Predictions of a model fitted to DFT for possibly hypothetical materials (not first-principles results)

Q: What does ML-r²SCAN give for the Be2Fe/GaN(0001) contact?
A: The interfacial energy γ is 1.03 J/m².

Q: What does ML-r²SCAN give for the NbB2/CdSe(0001) contact?
A: The interfacial energy γ is 0.79 J/m².

Task: estimate the ML-r²SCAN result for the RuAl/AlN(10-10) contact.
Answer: interfacial energy γ 2.54 J/m²

Q: What does ML-r²SCAN give for the CoSn2/BAs(001) contact?
A: The interfacial energy γ is 0.66 J/m².

Task: estimate the ML-r²SCAN result for the Mo5Si3/α-Ga2O3(11-20) contact.
Answer: interfacial energy γ 0.35 J/m²

Task: estimate the ML-r²SCAN result for the Lu/CdZnTe2(001) contact.
Answer: interfacial energy γ -1.56 J/m²

Task: estimate the ML-r²SCAN result for the PdSn/AlAs(001) contact.
Answer: interfacial energy γ 0.91 J/m²

Task: estimate the ML-r²SCAN result for the BeCu/Ge(110) contact.
Answer: interfacial energy γ 1.20 J/m²

Q: What does ML-r²SCAN give for Hf2Ga on ZnS(001)?
A: The interfacial energy γ is -0.19 J/m².

Task: estimate the ML-r²SCAN result for the Nb3Ge/6H-SiC(000-1) contact.
Answer: interfacial energy γ 1.64 J/m²

Task: estimate the ML-r²SCAN result for the AuZn/AlN(10-10) contact.
Answer: interfacial energy γ 1.66 J/m²

Task: estimate the ML-r²SCAN result for Ni3Sb on ZnTe(110).
Answer: interfacial energy γ 0.84 J/m²

Q: What does ML-r²SCAN give for the TiSb/c-BN(001) contact?
A: The interfacial energy γ is 3.08 J/m².

Q: What does ML-r²SCAN give for the Ga/H-terminated diamond(100) contact?
A: The interfacial energy γ is 0.83 J/m².

Q: What does ML-r²SCAN give for the NbIr/GaN(10-10) contact?
A: The interfacial energy γ is 1.43 J/m².

Task: estimate the ML-r²SCAN result for the MgEr/ZnO(0001) contact.
Answer: interfacial energy γ -7.10 J/m²